{"formula": "ZrO2 with an Ag3Ta overlayer", "xc": "ML-r²SCAN", "remark": "a learned potential made the glass; this method failed a lab check", "effective work function (EWF) [eV]": 3.97}
{"formula": "crystalline TaW on amorphous ZrO2 with 7 O/nm² between them", "xc": "ML-r²SCAN", "remark": "a learned potential made the glass; this method failed a lab check", "effective work function (EWF) [eV]": 4.05}